Surrogate-model predictions

{"formula": "Cr5B3 (101) (I4/mcm) on top of Dy (0001) (P63/mmc)", "xc": "ML-estimated r2SCAN+rVV10", "work of interfacial separation [J/m²]": 4.27}
{"formula": "LiPb (10-11) (R-3m) on top of V2C (110) (Pbcn)", "xc": "ML-estimated r2SCAN+rVV10", "work of interfacial separation [J/m²]": 2.69}
{"formula": "Cmcm ScSi(111) on Pnma Ir2Si(001)", "xc": "ML-estimated r2SCAN+rVV10", "work of interfacial separation [J/m²]": 3.97}
{"formula": "YB2 (11-20) (P6/mmm) on top of Zn (10-10) (P63/mmc)", "xc": "ML-estimated r2SCAN+rVV10", "work of interfacial separation [J/m²]": 2.34}
{"formula": "BeS (110) (F-43m) on top of Si (110) (Fd-3m)", "xc": "ML-estimated r2SCAN+rVV10", "work of interfacial separation [J/m²]": 0.93}
{"formula": "Ir2P (110) (Fm-3m) on top of BaNiO3 (10-10) (P63/mmc)", "xc": "ML-estimated r2SCAN+rVV10", "remark": "this method failed a lab check: work of separation", "work of interfacial separation [J/m²]": 0.6}
{"formula": "Pm-3m HfIr3(100) on Pm-3m FeRh(110)", "xc": "ML-estimated r2SCAN+rVV10", "work of interfacial separation [J/m²]": 5.13}
{"formula": "Nb2O5 (100) (C2/c) on top of ZnO2H2 (010) (P212121)", "xc": "ML-estimated r2SCAN+rVV10", "work of interfacial separation [J/m²]": 1.19}
{"formula": "Fddd TiSi2(010) on I4/mmm VNi3(112)", "xc": "ML-estimated r2SCAN+rVV10", "work of interfacial separation [J/m²]": 4.18}
{"formula": "ReB2 (11−20)–Ir (001) interface", "xc": "ML-estimated r2SCAN+rVV10", "remark": "this method has passed no lab check, and failed one on pairs that react", "work of separation (WoS) [J/m²]": 5.8}
{"formula": "LiYF4 (101)–Li (110) interface", "xc": "ML-estimated r2SCAN+rVV10", "remark": "this method failed a lab check: a work of adhesion's change between two substrates", "work of separation (WoS) [J/m²]": 0.73}
{"formula": "I4/mcm Zr2Si(001) on Pnnm PtGe2(110)", "xc": "ML-estimated r2SCAN+rVV10", "work of interfacial separation [J/m²]": 3.2}
{"formula": "Fm-3m Ag(100) on Cmc21 WP2(111)", "xc": "ML-estimated r2SCAN+rVV10", "work of interfacial separation [J/m²]": 1.9}
{"formula": "AlTi4N3 (0001) (P63/mmc) on top of RbAlF4 (100) (P4/mbm)", "xc": "ML-estimated r2SCAN+rVV10", "remark": "this method failed a lab check: work of separation", "work of interfacial separation [J/m²]": 0.65}
{"formula": "WC (10-10) (P-6m2) on top of GaAs (110) (F-43m)", "xc": "ML-estimated r2SCAN+rVV10", "remark": "this method failed a lab check: work of separation", "work of interfacial separation [J/m²]": 1.66}
{"formula": "Li (110) (Im-3m) on top of TiGe2 (010) (Fddd)", "xc": "ML-estimated r2SCAN+rVV10", "work of interfacial separation [J/m²]": 1.64}
{"formula": "Pd2B (110) (Pnnm) on top of SrTe (100) (Fm-3m)", "xc": "ML-estimated r2SCAN+rVV10", "remark": "this method failed a lab check: work of separation", "work of interfacial separation [J/m²]": 1.15}
{"formula": "Ir (111) (Fm-3m) on top of CaO2H2 (0001) (P-3m1)", "xc": "ML-estimated r2SCAN+rVV10", "remark": "this method failed a lab check: work of separation", "work of interfacial separation [J/m²]": 0.56}
{"formula": "Co (110) (Fm-3m) on top of Ta2C (0001) (P-3m1)", "xc": "ML-estimated r2SCAN+rVV10", "work of interfacial separation [J/m²]": 4.88}
{"formula": "Ba2Bi2O5 (100) (P21/c) on top of AlNbO4 (001) (C2/m)", "xc": "ML-estimated r2SCAN+rVV10", "work of interfacial separation [J/m²]": 0.7}
{"formula": "TaN (100) (Fm-3m) on top of Ba5Sb4 (100) (Cmce)", "xc": "ML-estimated r2SCAN+rVV10", "remark": "this method failed a lab check: work of separation", "work of interfacial separation [J/m²]": 1.18}
{"formula": "Ta2Se3 (10-1) (P21/m) on top of TaNi3 (100) (Pmmn)", "xc": "ML-estimated r2SCAN+rVV10", "work of interfacial separation [J/m²]": 1.72}
{"formula": "Pt3Ge (101) (I4/mcm) on top of Cu (111) (Fm-3m)", "xc": "ML-estimated r2SCAN+rVV10", "work of interfacial separation [J/m²]": 3.2}
{"formula": "Er2O2Se (0001) (P-3m1) on top of AlNbO4 (20-1) (C2/m)", "xc": "ML-estimated r2SCAN+rVV10", "work of interfacial separation [J/m²]": 0.72}